ML-r2SCAN+rVV10 gives non-crystalline Si0.55B0.26La0.19O1.775 (remark: a learned potential made the glass) a Young's modulus of 57 GPa. ML-r2SCAN gives the TiCr2/c-BN(110) contact an interface energy of 3.0 J/m². ML-r2SCAN+rVV10 gives triclinic HfZrO4(001) [baddeleyite (001)] on top of CaCN2(01-12) (remark: this method failed a lab check) a work of separation of 1.2 J/m². ML-r2SCAN predicts that the interface between crystalline HfYN2 and HfO2 (remark: a learned potential made the glass) has a unrelaxed work of separation of 2.5 J/m².